Values estimated by a neural network for materials that may not exist.

compound	space group	functional	remark	result
In (101)/B-terminated ScB$_2$ (0001) (aluminium diboride type) stack	-	ML-r2SCAN+rVV10	this method failed a lab check	work of separation 2.48 J/m²
Al$_2$CrHfIr$_2$Ru$_2$	No. 115	ML-r2SCAN meta-GGA	-	shear modulus 129 GPa